# Predictions of a model fitted to DFT for materials that may not exist

We ran ML-HSE06 on Sm incorporated on the Cd sublattice (SmCd) in Ag$_{2}$CdSiSe$_{3}$S in Cm (remark: further charges may be stable; 4f levels left out) and found that its transition level above valence band (0/-1) is 1.62 eV.

When the (001) surface of La6MnSb15 in Imm2 is calculated with ML-RPBE, the adsorption energy of COOH by RPBE is -0.51 eV.

When Al$_{3}$Cu/amorphous Al$_{2}$O$_{3}$ is calculated with ML-r2SCAN (remark: a learned potential made the glass), the unrelaxed work of separation is 1.58 J/m².

When Cs$_{3}$Na$_{2}$SnP$_{3}$ in Cmce (at 300 K) is calculated with ML-r²SCAN+rVV10, the isotopically pure lattice thermal conductivity is 0.90 W/(m K).

We ran ML-r2SCAN on CaY$_{2}$Au$_{3}$ in P4/mmm and found that its formation energy is -0.88 eV/atom.

We ran ML-r²SCANh on Zn$_{5}$TeS$_{4}$ in I$\bar{4}$m2 and found that its electronic permittivity is 5.72.

We ran ML-HSE06 on Ba3CaCu8Te6Se2 in I41/amd (remark: without LO-TO splitting) and found that its highest zone-center phonon frequency is 227 cm-1.

We ran ML-r²SCAN with HSE06 band edges on NbGe2 on AlN(0001) (remark: this method failed a lab check) and found that its electron barrier is 2.59 eV.

When FePdSe in P4/nmm is calculated with ML-PBEsol, the estimated band gap is 0.00 eV.

We ran ML-r²SCAN+D3 on a-As$_{0.54}$S$_{0.29}$Sb$_{0.17}$ (remark: a learned potential made the glass) and found that its formation energy is 0.02 eV/atom.

When amorphous Ga$_{0.5}$Mg$_{0.5}$O$_{0.91}$N$_{0.23}$ on WS$_{2}$ monolayer is calculated with ML-r²SCAN with hybrid band edges (remark: a learned potential made the glass; this method failed a lab check), the electron barrier is 1.19 eV.

We ran ML-r²SCAN+rVV10 on amorphous As38Se47S15 (remark: a learned potential made the glass) and found that its density is 4.11 g/cm³.

When Dy incorporated on the Cd sublattice (DyCd) in Cu$_{2}$CdGeTe$_{3}$S in Cm (in the growth that favours it most) is calculated with ML-r²SCAN+rVV10 with HSE06 band edges (remark: further charges may be stable), the formation energy with Fermi level in mid gap is 1.83 eV.

We ran ML-r2SCAN on Sr12MgAu5 in Immm and found that its formation energy is -0.46 eV/atom.

We ran ML-r2SCAN on HfTaCu$_{6}$ in Pmma and found that its plasma frequency is 3.73 eV.

When CsRbSiOSeS in C2/m is calculated with ML-r²SCAN+rVV10, the mean electron effective mass is 0.41 m_e.